Machine-learning estimates, not calculations

MgO (Fm-3m), complex of F on the O site and an extra, interstitial Co atom by ML-estimated HSE06 (remark: shallow levels aren't counted) => (+4/+3) level measured from the valence band maximum 0.5 eV
cubic diamond (C), substitutional Ag on the C site as a nearest neighbour of an extra Cu atom between lattice sites by ML-predicted HSE06 (remark: shallow levels aren't counted) => transition level for -1/-2 relative to the VBM 3.63 eV
β-Ga2O3, complex of a single O vacancy and the Ca-on-Ga substitution at nearest-neighbour separation by ML-estimated HSE06 (remark: shallow levels aren't counted) => transition level above valence band (+1/-1) 3.27 eV
wurtzite GaN, interstitial H with Be on the Ga sublattice as its nearest neighbour by surrogate HSE06 => reaction energy gain for Be_Ga(-1) + H_i(+1) → Be_Ga–H_i(0) 1.64 eV
fluorite CaF2, interstitial Cr and substitutional Li on the Ca site side by side by ML-predicted HSE06 (remark: shallow levels aren't counted) => transition level above valence band (-1/-2) 9.28 eV
bulk 2H-MoS2, F substituting for S with one Se atom in place of a host S atom as its nearest neighbour by ML-HSE06 (remark: shallow levels aren't counted) => transition level above valence band (+1/0) 0.54 eV
alpha-quartz GeO2, Mo_Ge-Sb_Ge complex by ML-predicted HSE06 (remark: shallow levels aren't counted) => CBM-referenced depth of ε(+2/+1) 3.08 eV
ZnO (P63mc), 0 state of Co in interstitial configuration, wurtzite by ML-HSE06 => migration barrier 0.55 eV
HfSiO4 (I41/amd), Ag replacing a Si atom paired with a Cl_O substitution by estimated HSE06 => pair binding energy at total charge 0 1.96 eV
silicon, Ag replacing a Si atom next to a S_Si substitution by ML-HSE06 => binding energy of the neutral pair 2.43 eV
Si2N2O (Cmc21), extra Cu atom between lattice sites as a nearest neighbour of the B_Si substitutional defect by ML-HSE06 (remark: shallow levels aren't counted) => transition level for +1/0 relative to the VBM 1.58 eV
bixbyite Sc2O3, single Ga atom replacing Sc directly beside one H atom in an interstitial position by ML-HSE06 => defect-pair binding energy for Ga_Sc(-2) + H_i(-1) → Ga_Sc–H_i(-3) -0.32 eV
diamond-cubic Ge (Fd-3m), nearest-neighbor pair of a nitrogen atom at an interstitial site and an As_Ge substitution by ML-HSE06 => binding energy (positive if they attract) (between neutral defects) 0.91 eV
α-Al2O3, complex of a germanium atom occupying an aluminum site and tin on the aluminum site by estimated HSE06 (remark: shallow levels aren't counted) => -2/-4 level, VBM-referenced 7.93 eV
o-HfO2 (Pca21), S on O's site next to interstitial Be by ML-HSE06 (remark: shallow levels aren't counted) => +8/+6 level, VBM-referenced 0.63 eV
wurtzite AlN, nearest-neighbour configuration of substitutional Ti on the Al site and the Fe interstitial by surrogate HSE06 (remark: shallow levels aren't counted) => energy of the 0/-1 transition above the valence band top 4.78 eV
4H-SiC, single Ge atom replacing Si adjacent to a single Bi atom replacing Si by surrogate HSE06 => binding energy (positive if they attract) (Fermi level at the conduction band's bottom) -0.09 eV
zinc-blende GaAs, nearest-neighbor pair of interstitial Na and C at a Ga site by estimated HSE06 (remark: shallow levels aren't counted) => position of the +2/0 level above the VBM 0.81 eV
Y2O3 (Ia-3), Se_O–V_O complex [+2], bixbyite by ML-r2SCAN => long-range migration barrier 2.18 eV
ZrSiO4 (I41/amd), La at a site normally held by Zr and Ni at an interstitial site on neighbouring sites by ML-HSE06 (remark: shallow levels aren't counted) => charge transition level (+1/0) below the conduction band minimum 3.57 eV
zinc-blende GaP (F-43m), In on Ga's site next to interstitial H by surrogate HSE06 => neutral complex dissociation energy 0.02 eV
bulk 2H-WS2, Cr(i)(+1) by estimated r2SCAN => migration energy 1.01 eV
InP (F-43m), vacancy-mediated Mn diffusion, zinc-blende, on In's site, paired with a vacancy of In, charge -1 by estimated r2SCAN => migration energy 1.94 eV
monoclinic ZrO2 (P21/c), zirconium vacancy next to a vacancy on the zirconium site by surrogate HSE06 (remark: shallow levels aren't counted) => charge transition level (-2/-3) below the conduction band minimum 3.06 eV